# Properties predicted by machine learning for possibly hypothetical materials

We ran ML-DFT (r2SCAN) on RhTaO4 [P2/c] and found that its predicted band gap is 1.13 eV.

When 1L-ZrSe3 contacted by TaS2 is calculated with ML-r²SCAN+rVV10 with HSE06 band edges (remark: this method failed a lab check), the electron barrier is 1.10 eV.

When SrAc2H8 [Immm] is calculated with ML-hybrid DFT (HSE06), the predicted band gap is 2.49 eV.

When SiC(111)A [F-43m] covered by Ta(110), lattice match 2 is calculated with ML-r²SCAN+rVV10 (remark: this method failed a lab check), the work of separation is 5.25 J/m².

When R3m MoS2(0001) on P-4m2 Ga2AsP(100) [zincblende (110)] is calculated with ML-r²SCAN+rVV10 with HSE06 band edges, the valence offset (film less substrate) is -0.30 eV.

We ran ML-DFT (r2SCAN) on titanium bismuth yttrium oxide glass (Bi/(Ti+Bi+Y) = 0.34, Y/(Ti+Bi+Y) = 0.1) (remark: a learned potential made the glass) and found that its static dielectric constant is 29.8.

When In on Be's site in BeTe [P63mc] is calculated with ML-r²SCAN with HSE06 band edges (remark: further charges may be stable), the transition level above valence band (0/-1) is 2.07 eV.

We ran ML-r²SCAN+rVV10 on the (001) surface of (NO)(BF4) [P212121] and found that its ionization potential is 9.64 eV.